Predictions of a model fitted to DFT (not simulated directly).

When a SnF4(001) (I4/mmm)/CuInTe2(001) (I-42d) stack is calculated with ML-r2SCAN+rVV10 with HSE06 band edges, the ΔEv (SnF4 relative to CuInTe2) is -5.2 eV. When Fe2LaCa [P3m1] is calculated with ML-r²SCAN, the unscreened plasma frequency is 2.0 eV.